We used a machine-learned model to estimate what the named method would give for every value below; these are not calculations or measurements. Some random noise has been added.

The surrogate HSE06 number for the pair binding energy (energy of the isolated neutral defects minus that of the neutral pair) of an interstitial Pt atom with the Au_i defect as its nearest neighbour in Ge (Fd-3m) is 1.2 eV.
Checked the surrogate HSE06 complex binding energy (sum of the two neutral formation energies minus that of the neutral pair) for the first-neighbour pair formed by As at a site normally held by O and vanadium on the In sublattice in In2O3 and got about 1.6 eV.
Checked the surrogate HSE06 binding energy (separated minus paired, all defects neutral) for the nearest-neighbour configuration of an extra W atom between lattice sites and interstitial Li in θ-Al2O3 and got -0.4 eV.
Question: For Al(111) on MgB-ended MgB2(10-14) (aluminium diboride structure) with 3.9e14 Si atoms per square centimetre where the two meet (remark: this method has passed no lab check, and failed one on pairs that react), what is the relaxed separation work (lower of the values for leaving the impurity on the film or on the substrate) in surrogate r2SCAN+rVV10? Answer: 1.7 J/m².
At the surrogate HSE06 level, the neutral complex binding energy for one C atom in place of a host B atom paired with S occupying one N site at nearest-neighbour distance in BN (F-43m) is 3.0 eV.
With the surrogate HSE06 functional, the trapping energy (energy released when the neutral cluster binds one more neutral interstitial) for germanium containing interstitial Pt attached to a monovacancy with one Se substituted in its first shell works out to about 3.3 eV.
Result for the nearest-neighbour pair of Sb at a site normally held by C and one H atom in an interstitial position in SiC (F-43m) (remark: all defects neutral), surrogate HSE06 level, pairwise binding energy: about 0.6 eV.
In the surrogate r2SCAN description of S at a site normally held by Si at the Si(110) face beneath a layer of Os (remark: an idealized interface), the segregation energy per atom (most stable interface position minus a position inside the semiconductor) is -1.99 eV.
Result for Pb(111) on Hf-ended HfB2(0001) (aluminium diboride structure) with 6.5 atoms of Ti per square nanometre trapped beneath the film (remark: this method has passed no lab check, and failed one on pairs that react), surrogate r2SCAN+rVV10 level, work of separation (relaxed, with the impurity staying on whichever surface gives the lower energy): 2.7 J/m².
The surrogate HSE06 result for the total binding energy (fully separated minus clustered, neutral charge states throughout) of a vacant site bordered by three Zn and one Ga in substitutional positions in Si is 6.4 eV.
Here the segregation energy for TaAl3 (relaxed from COD 4312726) on Si(001) with the Bi-on-Si substitution at the interface (remark: an idealized interface) is given by surrogate r2SCAN as about -0.57 eV.
If you need the binding energy (energy released when two neutral defects form a neutral pair) for a single Bi atom replacing O immediately neighbouring vanadium on the Ce sublattice in fluorite CeO2, surrogate HSE06 gives 5.09 eV.
Surrogate HSE06 defect binding energy (pair and separate parts all uncharged, positive means bound) for substitutional Se on the O site immediately neighbouring one F atom in an interstitial position in SiO2 (P3221): 0.3 eV.
The surrogate HSE06 number for the stepwise interstitial binding energy of the Mg4V cluster in Si (Fd-3m) after capturing a single Ru interstitial (remark: all defects neutral) is 3.3 eV.
